Estimated by a model fitted to DFT

1. α-quartz GeO₂, F interstitial defect next to a Sr-for-Ge substitution (Fᵢ–Sr_Ge): ML-predicted HSE06 binding energy (positive if they attract) (Sr_Ge(0) + F_i(0) → Sr_Ge–F_i(0)) 1.74 eV
2. diamond cubic Si (Fd-3m), S on Si's site next to interstitial Cr: ML-HSE06 binding energy (positive if they attract) (Fermi level at the valence band's top) -0.11 eV
3. 3C-SiC (F-43m), Pt on C's site next to Sb on C's site: ML-HSE06 binding energy (positive if they attract) (Pt_C(-1) + Sb_C(+1) → Pt_C–Sb_C(0)) 0.5 eV
4. monoclinic HfO2 (P21/c), Li on Hf's site next to Se on O's site: ML-predicted HSE06 binding energy (positive if they attract) (Li_Hf(-3) + Se_O(0) → Li_Hf–Se_O(-3)) 1.13 eV
5. zincblende AlAs (F4̄3m, #216), O interstitial defect next to a Re-for-Al substitution (Oᵢ–Re_Al): ML-predicted HSE06 binding energy (positive if they attract) (between neutral defects) 0.33 eV
6. wurtzite AlN, missing N atom next to a Lu-for-Al substitution (V_N–Lu_Al): estimated HSE06 binding energy (positive if they attract) (Lu_Al(0) + v_N(+3) → Lu_Al–v_N(+3)) 0.88 eV
7. monoclinic HfZrO₄ (Pc, #7), H interstitial defect next to an In-for-Hf substitution (Hᵢ–In_Hf), chemically ordered alloy: ML-HSE06 binding energy (positive if they attract) (Fermi level at mid-gap) 0.38 eV
8. monoclinic Ga₂O₃, Li-for-Ga substitution next to a Ba-for-Ga substitution (Li_Ga–Ba_Ga): estimated HSE06 binding energy (positive if they attract) (between neutral defects) 2.32 eV
9. θ-Al2O3 (C2/m), vacancy of Al next to interstitial Cr: estimated HSE06 binding energy (positive if they attract) (between neutral defects) 9.32 eV
10. C-type Sc₂O₃, vanadium interstitial defect next to a Ca-for-Sc substitution: estimated HSE06 binding energy (positive if they attract) (Ca_Sc(-1) + vanadium_i(0) → Ca_Sc–vanadium_i(-1)) 0.23 eV
11. HfSiO4 (I41/amd), P on O's site next to interstitial vanadium (V, which isn't a vacancy): ML-predicted HSE06 binding energy (positive if they attract) (Fermi level at the conduction band's bottom) -0.17 eV
12. alpha-quartz SiO2 (P3221), Sc on Si's site next to interstitial O: surrogate HSE06 binding energy (positive if they attract) (Sc_Si(-1) + O_i(-2) → Sc_Si–O_i(-3)) -0.97 eV
13. wurtzite GaN (P63mc), Mg on Ga's site next to interstitial vanadium (V, which isn't a vacancy): ML-HSE06 binding energy (positive if they attract) (Mg_Ga(-1) + vanadium_i(+3) → Mg_Ga–vanadium_i(+2)) 1.92 eV
14. diamond-cubic Ge (Fd3̄m, #227), Cu interstitial defect next to Zn on a lattice site (Cuᵢ–Zn_Ge): ML-predicted HSE06 binding energy (positive if they attract) (Zn_Ge(-2) + Cu_i(+1) → Zn_Ge–Cu_i(-1)) 0.77 eV
15. cubic CaF₂ (Fm3̄m, #225), Li interstitial defect next to an Y-for-Ca substitution (Liᵢ–Y_Ca): ML-predicted HSE06 binding energy (positive if they attract) (between neutral defects) 1.45 eV
16. C (Fd-3m), B on C's site next to interstitial Be: ML-HSE06 binding energy (positive if they attract) (between neutral defects) 4.84 eV
17. tetragonal ZrSiO₄ (I4₁/amd, #141), In-for-Si substitution next to an Ag-for-Zr substitution (In_Si–Ag_Zr): estimated HSE06 binding energy (positive if they attract) (Ag_Zr(-1) + In_Si(-1) → Ag_Zr–In_Si(-2)) 0.15 eV
18. C-type Y₂O₃, Zr-for-Y substitution next to a Nb-for-Y substitution (Zr_Y–Nb_Y): ML-estimated HSE06 binding energy (positive if they attract) (Nb_Y(0) + Zr_Y(+1) → Nb_Y–Zr_Y(+1)) 0.16 eV
19. molybdenite (MoS₂) (P6₃/mmc, #194), Zr-for-Mo substitution next to an O-for-S substitution (Zr_Mo–O_S): surrogate HSE06 binding energy (positive if they attract) (Fermi level at the conduction band's bottom) 0.38 eV
20. GaSb-I, Se-for-Sb substitution next to a C-for-Ga substitution (Se_Sb–C_Ga): surrogate HSE06 binding energy (positive if they attract) (Fermi level at mid-gap) 0.24 eV
21. zincblende InP (F4̄3m, #216), vanadium interstitial defect next to a Nb-for-In substitution: ML-estimated HSE06 binding energy (positive if they attract) (Nb_In(+2) + vanadium_i(+1) → Nb_In–vanadium_i(+3)) -0.08 eV
22. zinc-blende GaAs (F-43m), Sc on Ga's site next to interstitial Na: ML-predicted HSE06 binding energy (positive if they attract) (between neutral defects) 0.1 eV
23. h-BN, Fe-for-B substitution next to an Al-for-B substitution (Fe_B–Al_B): ML-predicted HSE06 binding energy (positive if they attract) (Al_B(0) + Fe_B(0) → Al_B–Fe_B(0)) 0.22 eV
24. zincblende GaP (F4̄3m, #216), O interstitial defect next to a Si-for-Ga substitution (Oᵢ–Si_Ga): surrogate HSE06 binding energy (positive if they attract) (Si_Ga(+1) + O_i(0) → Si_Ga–O_i(+1)) 0.32 eV